Estimated by a model fitted to DFT

ML-estimated HSE06 hybrid DFT gives the O_i–Pd_Si pair in c-silicon an E_bind for n-type limit, EF = Ec (positive = bound) of 0.48 eV.

ML-HSE06 hybrid DFT gives the Ti_W–Ca_W pair in 2H-tungsten diselenide (remark: shallow levels aren't counted) an E_CBM - E(-/0) of 1.19 eV.

ML-estimated HSE06 hybrid DFT gives the Co_i–O_C pair in diamond (carbon) (remark: shallow levels aren't counted) an E(-/0) - E_VBM of 3.16 eV.

ML-estimated HSE06 hybrid DFT predicts that the Fe_i–V_Zn pair in zincite (zinc oxide) has an E_bind for (V_Zn-Fe_i)²⁺ formed from V_Zn⁰ + Fe_i²⁺ (positive = bound) of 3.6 eV.

surrogate HSE06 hybrid DFT gives the Mg_Be–Cl_O pair in bromellite (beryllium oxide) an E_bind for (Cl_O-Mg_Be)²⁺ formed from Cl_O⁺ + Mg_Be⁺ (positive = bound) of 0.29 eV.

estimated HSE06 hybrid DFT predicts that interstitial Li next to interstitial Li in α-quartz SiO2 [P3221] has an E_bind for (Li_i-Li_i)²⁺ formed from Li_i⁺ + Li_i⁺ (positive = bound) of -1.17 eV.

ML-estimated HSE06 hybrid DFT gives the Zn_Al–Sn_Al pair in θ-alumina [C2/m] (remark: shallow levels aren't counted) an E(2-/0) - E_VBM of 5.59 eV.

estimated HSE06 hybrid DFT predicts that N on Si's site next to Ti on Si's site in beta-Si3N4 [P63/m] (remark: shallow levels aren't counted) has an E(2-/-) - E_VBM of 3.69 eV.

ML-estimated HSE06 hybrid DFT gives K on Zn's site next to S on Se's site in zinc-blende ZnSe [F-43m] (remark: shallow levels aren't counted) an E(0/+) - E_VBM of 0.15 eV.

ML-predicted HSE06 hybrid DFT gives the Ni_i–B_Ge pair in diamond-cubic germanium [Fd-3m] an E_bind for neutral pair from neutral constituents (positive = bound) of 0.3 eV.

estimated HSE06 hybrid DFT gives the Y_Zr–P_O pair in monoclinic zirconia [P21/c] an E_bind for neutral pair from neutral constituents (positive = bound) of 2.58 eV.

ML-r2SCAN meta-GGA gives Ba migration by the vacancy mechanism in CdTe [F-43m] (zinc-blende, on Cd's site, paired with a vacancy of Cd, charge -2) a migration barrier of 1.61 eV.

ML-predicted HSE06 hybrid DFT gives As on O's site next to C on O's site in beta-Ga2O3 [C2/m] (remark: shallow levels aren't counted) an E(+/3+) - E_VBM of 2.34 eV.

ML-predicted HSE06 hybrid DFT gives the Y_Ga–As_N pair in wurtzite gallium nitride (remark: shallow levels aren't counted) an E_CBM - E(+/2+) of 3.08 eV.

surrogate HSE06 hybrid DFT predicts that the W_Hf–Be_Hf pair in ferroelectric orthorhombic hafnium oxide (remark: shallow levels aren't counted) has an E_CBM - E(-/0) of 2.56 eV.

estimated HSE06 hybrid DFT predicts that the Mn_i–V_Cu pair in cuprite cuprous oxide has an E_bind for neutral pair from neutral constituents (positive = bound) of 3.32 eV.

ML-r2SCAN meta-GGA gives V_Si-mediated W_Si diffusion in 4H-silicon carbide [P63mc] (2+ charge state) a migration barrier of 5.41 eV.

ML-estimated r2SCAN meta-GGA gives diffusion of interstitial Ca in orthorhombic yttrium fluoride [Pnma] (2+ charge state) a migration barrier of 1.6 eV.

ML-predicted HSE06 hybrid DFT predicts that the Te_O–Mg_In pair in cubic indium oxide (remark: shallow levels aren't counted) has an E(3+/5+) - E_VBM of 0.98 eV.

ML-HSE06 hybrid DFT predicts that the O_i–Sb_Hf pair in HZO [Pc] (compositionally ordered alloy) (remark: shallow levels aren't counted) has an E(3-/-) - E_VBM of 4.02 eV.

estimated HSE06 hybrid DFT gives the Co_i–Al_Ti pair in rutile (titanium dioxide) (remark: shallow levels aren't counted) an E(0/+) - E_VBM of 2.41 eV.

ML-r2SCAN meta-GGA gives diffusion of interstitial Co in zinc-blende gallium arsenide [F-43m] (neutral charge state) a migration barrier of 0.29 eV.

estimated HSE06 hybrid DFT predicts that Zn replacing B next to Cd replacing B in zinc-blende BAs has an E_bind for neutral pair from neutral constituents (positive = bound) of 0.48 eV.

estimated HSE06 hybrid DFT gives the Cu_i–B_Sn pair in alpha-tin monoxide an E_bind for neutral pair from neutral constituents (positive = bound) of 1.08 eV.

ML-predicted HSE06 hybrid DFT predicts that the Sn_Ge–Si_O pair in alpha-quartz germanium dioxide (remark: shallow levels aren't counted) has an E_CBM - E(2+/4+) of 3.95 eV.

ML-HSE06 hybrid DFT gives the Sc_Al–Al_N pair in wurtzite aluminum nitride an E_bind for neutral pair from neutral constituents (positive = bound) of 0.49 eV.

ML-HSE06 hybrid DFT predicts that diffusion of interstitial Nb in zircon-type ZrSiO4 [I41/amd] (2+ charge state) has a migration barrier of 0.62 eV.

ML-predicted HSE06 hybrid DFT predicts that the In_Y–F_O pair in cubic yttrium oxide [Ia-3] (remark: shallow levels aren't counted) has an E(-/+) - E_VBM of 4.7 eV.

ML-HSE06 hybrid DFT predicts that the V_Ga–Mn_Ga pair in 3C-gallium phosphide has an E_bind for n-type limit, EF = Ec (positive = bound) of -0.91 eV.

surrogate HSE06 hybrid DFT predicts that K on Sc's site next to Ti on Sc's site in cubic Sc2O3 [Ia-3] has an E_bind for (K_Sc-Ti_Sc)³⁻ formed from K_Sc²⁻ + Ti_Sc⁻ (positive = bound) of -0.27 eV.

estimated r2SCAN meta-GGA gives Nb migration by the interstitial mechanism in MoS2 [P63/mmc] (bulk 2H, charge +3) a migration barrier of 1.52 eV.